Estimates for ideal, clean interfaces

ML-predicted r2SCAN+rVV10 predicts that Ti2C(111) (Fd-3m) on top of CuTe(001) (Pmmn) has a work of separation of 2.7 J/m².
ML-predicted r2SCAN+rVV10 predicts that MoO2(010) (P2_1/c) on top of ScSb(100) (Fm-3m) has a work of separation of 1.22 J/m².
ML-predicted r2SCAN+rVV10 predicts that Hf5Ge3(10-10) (P6_3/mcm) on top of Al(110) (Fm-3m) has a work of separation of 3.27 J/m².
ML-predicted r2SCAN+rVV10 predicts that Fm-3m NdTe(100) on P-3m1 ZrS2(0001) (remark: this method failed a lab check: work of separation) has a work of separation of 1 J/m².
ML-predicted r2SCAN+rVV10 gives CaMgC2O6(10-11) (R-3) on top of PbO(100) (Pbcm) a work of separation of 0.37 J/m².
ML-predicted r2SCAN+rVV10 predicts that ErMg(110) (Pm-3m) on top of HfW2(100) (Fd-3m) has a work of separation of 3.65 J/m².
ML-predicted r2SCAN+rVV10 gives CuRhO2(01-12) (R-3m) on top of LaOBr(001) (P4/nmm) a work of separation of 0.56 J/m².
ML-predicted r2SCAN+rVV10 gives FePd(101) (P4/mmm) on top of NbBO4(110) (I4_1/amd) (remark: this method failed a lab check: work of separation) a work of separation of 1.73 J/m².
ML-predicted r2SCAN+rVV10 predicts that Ni3B(010) (Pnma) on top of TiRu(110) (Pm-3m) has a work of separation of 5 J/m².
ML-predicted r2SCAN+rVV10 predicts that Nb5Si3(110) (I4/mcm) on top of TaN(10-10) (P-62m) has a work of separation of 4.32 J/m².
ML-predicted r2SCAN+rVV10 gives ScRh3(100) (Pm-3m) on top of Sb2S3(101) (Pnma) (remark: this method failed a lab check: work of separation) a work of separation of 2.52 J/m².
ML-predicted r2SCAN+rVV10 gives LiZn(100) (Fd-3m) on top of GaAs(110) (F-43m) (remark: this method failed a lab check: work of separation) a work of separation of 1.18 J/m².
ML-predicted r2SCAN+rVV10 predicts that Fd-3m LuIr2(100) on R-3m NaInSe2(10-14) (remark: this method failed a lab check: work of separation) has a work of separation of 1.51 J/m².
ML-predicted r2SCAN+rVV10 predicts that Fm-3m Co(111) on P213 CoSi(100) has a work of separation of 4.09 J/m².
ML-predicted r2SCAN+rVV10 predicts that Cu3Ge(100) (Pmmn) on top of ThGe(100) (Fm-3m) has a work of separation of 2.11 J/m².
ML-predicted r2SCAN+rVV10 gives BN(110) (F-43m) on top of In4Te3(010) (Pnnm) a work of separation of 0.29 J/m².